Machine-learning estimates, not calculations

## monoclinic HfO2 in P21/c, F_O substitution paired with La substituting for Hf
surrogate HSE06 results
binding energy (attraction positive) for F_O(+1) + La_Hf(0) → F_O–La_Hf(+1): 0.33 eV